Neural-network predictions (not calculations):

formula	symmetry	case	theory	remark	result
strontium orthosilicate	Pm	-	ML-r²SCAN+rVV10	-	electron band mass 0.48 mₑ
GdTaO4 (001)/cubic C (110) heterointerface	-	-	ML-r²SCAN+rVV10 with HSE06 band edges	4f levels left out	VBM of GdTaO4 relative to C -2.43 eV
Pt2BaWO6	P21/c	-	ML-r²SCAN	-	ε_inf 6.30
Ni2PrAsO6	R3	-	ML-HSE	4f levels left out	estimated VBM–CBM gap 4.31 eV
Si2N2O (110)/SrY2O4 (001) heterointerface	-	-	ML-r²SCAN+rVV10 with HSE06 band edges	-	VBM of Si2N2O relative to SrY2O4 0.53 eV
CdIn2GeP4	I-4	C-for-P substitution (C_P)	ML-HSE	further charges may be stable	acceptor level (0/-1) above E_v 0.04 eV
AlN	F-43m	Si on Al's site	ML-HSE	further charges may be stable	donor level (+1/0) above E_v 4.47 eV
cubic HfO2 (110)/SrTl (111)	-	-	ML-r²SCAN+rVV10	this method failed a lab check	work of separation W_sep 1.48 J/m2